These calculated values have been blurred a little, so none is exact

With approximate HSE06 hybrid DFT, we obtain for In on Hf's site next to a vacancy of O in monoclinic HfO2 in P21/c an E_CBM - E(+2/+1) of 5.43 eV.
With approximate HSE06 hybrid DFT, we obtain for the complex formed by the gallium vacancy and beryllium at the gallium position in monoclinic gallium oxide (remark: Be_Ga–v_Ga(-4) may not be converged; Be_Ga–v_Ga can rearrange into a lower defect; v_Ga can rearrange into a lower defect) a complex binding energy (positive means attraction) for (Be(Ga)–V(Ga))[-4] from Be(Ga)[-1] + V(Ga)[-3] of -1.01 eV.
With approximate HSE06 hybrid DFT, we obtain for the complex formed by a substitutional tellurium dopant and a substitutional carbon dopant in diamond cubic silicon an E(+1/0) - E_VBM of 0.39 eV.
Calculations on the complex formed by chlorine at the oxygen position and calcium at the aluminum position in sapphire (alumina) with approximate HSE06 hybrid DFT yield a complex binding energy (positive means attraction) for neutral pair from neutral constituents of 8.11 eV.
With approximate r2SCAN meta-GGA, we obtain for Co(i) migration in ordered ferroelectric HZO (charge state +3) (remark: At the highest saddle the closed shell isn't the lowest electronic state; If the spin changes on the way, to 2 unpaired electrons, the barrier in r2SCAN in the smaller cell could be as low as 3.18 eV; If the spin changes on the way, to 4 unpaired electrons, the barrier in r2SCAN could be as low as 2.86 eV; If the spin changes on the way, to 4 unpaired electrons, the barrier in HSE06 could be as low as 2.88 eV) a migration energy along [1 0 0] of 3.95 eV.
With approximate HSE06 hybrid DFT, we obtain for the complex formed by yttrium at the zirconium position and germanium at the zirconium position in monoclinic zirconia in P21/c, No. 14 an E(0/-1) - E_VBM of 1.15 eV.
Calculations on the complex formed by nitrogen at the oxygen position and carbon at the oxygen position in α-quartz silica in P3221, No. 154 with approximate HSE06 hybrid DFT (remark: C_O–N_O(-1) has rearranged away from the named sites; C_O–N_O(-1) may not be converged) yield an E_CBM - E(0/-1) of 2.66 eV.